| formula | theory | remark | interfacial work of separation [J m-2] |
|---|---|---|---|
| Cu(111)–PbO(001) (litharge structure) interface | ML-r²SCAN+rVV10 | this method failed a lab check | 0.74 |